Estimates only: a machine-learned model predicted what each named method would give, and no value below is a calculation or measurement. Some random noise has been added.

Within ML-r2SCAN, the dopant segregation energy (positive if the dopant prefers the semiconductor interior to every interface site) for the Be_Ge substitutional defect at the interface of Ge(110) with an overlayer of Ag (remark: an idealized interface) comes to -0.05 eV.
At the ML-HSE06 level, the neutral binding energy (referenced to the two isolated neutral defects, positive if pairing is favoured) for a complex of the Hf_i defect and one Co atom in an interstitial position at nearest-neighbour separation in ZrO2 (P21/c) is 0.00 eV.
[ML-HSE06] The neutral complex binding energy for InGaZnO4 with O at an interstitial site sitting right next to an interstitial Ag atom is 1.33 eV.
Density functional theory with ML-r2SCAN puts the dopant segregation energy for substitutional Al at the interface between Ni3Ge and Si(111) (remark: an idealized interface) at -1.4 eV.
For the 1NN complex of Ca occupying one Mo site with Te at a site normally held by S in bulk 2H-MoS2 (remark: all defects neutral), we find the ML-HSE06 pairwise binding energy to be 0.0 eV.
We report the ML-r2SCAN+rVV10 relaxed film-substrate work of separation for the Ca(001)/β-gallia-type Ga2O3(100) interface with 0.83 ML of H (remark: this method failed a lab check: a work of adhesion's change between two substrates) as 1.6 J/m2.
We consider a single W interstitial added to a complex of one vacancy and three B on adjoining lattice sites in Ge (Fd-3m), for which the ML-HSE06 capture energy (drop in energy on adding one neutral interstitial to the neutral cluster) is 5.0 eV.
Modelling As at a site normally held by Si placed at the ZrNi3 (relaxed from COD 1523228)-on-Si(001) interface (remark: an idealized interface) with ML-r2SCAN, one finds that the interface segregation energy is -0.66 eV.
With ML-HSE06, the neutral-pair binding energy (positive when the pair is more stable than its separate neutral parts) for one Na atom in an interstitial position with the Cr interstitial as its nearest neighbour in Ge (Fd-3m) is 0.8 eV.
Note that the ML-HSE06 neutral-pair binding energy for ZrSiO4 containing As occupying one O site and a single Sc atom replacing Zr as nearest neighbours is about 1.6 eV.
If ML-HSE06 is used for substitutional In in the first coordination shell of the Mo-on-Si substitution in Si, the resulting binding energy (cost of moving the two defects far apart, all species neutral) is 0.0 eV.
We report the ML-HSE06 pair binding energy (energy of the isolated neutral defects minus that of the neutral pair) for the first-neighbour pair formed by a single N atom replacing O and As at a site normally held by O in rutile TiO2 as 1.2 eV.
